{"compound": "Fm-3m Na2Te(111)/P-3m1 CaMg2Sb2(10-11) junction", "method": "ML-r²SCAN+rVV10", "remark": "this method failed a lab check", "ideal work of separation [J m-2]": 0.55}
{"compound": "C2/c LuNbO4(110)/P4mm BaTiO3(100) junction, lattice match 2", "method": "ML-r²SCAN+rVV10", "remark": "this method failed a lab check", "ideal work of separation [J m-2]": 1.78}
{"compound": "F-43m InSb(100)/P6_3/mmc YSF(0001) junction", "method": "ML-r²SCAN+rVV10", "remark": "this method failed a lab check", "ideal work of separation [J m-2]": 0.48}
{"compound": "I4/mmm Ba2ZrO4(001)/F-43m ZnS(110) junction", "method": "ML-r²SCAN+rVV10", "remark": "this method failed a lab check", "ideal work of separation [J m-2]": 0.64}
{"compound": "Fd-3m LaPt2(111)/I-42d CuGaTe2(110) junction", "method": "ML-r²SCAN+rVV10", "remark": "this method failed a lab check", "ideal work of separation [J m-2]": 1.93}
{"compound": "Fm-3m Al(100)/Fm-3m PbSe(100) junction, lattice match 4", "method": "ML-r²SCAN+rVV10", "remark": "this method failed a lab check", "ideal work of separation [J m-2]": 0.68}
{"compound": "Im-3m Ta(110)/Imm2 Cu2GeTe3(010) junction", "method": "ML-r²SCAN+rVV10", "remark": "this method failed a lab check", "ideal work of separation [J m-2]": 2.52}
{"compound": "Im-3m W(100)/Fm-3m KBr(110) junction", "method": "ML-r²SCAN+rVV10", "remark": "this method failed a lab check", "ideal work of separation [J m-2]": 0.63}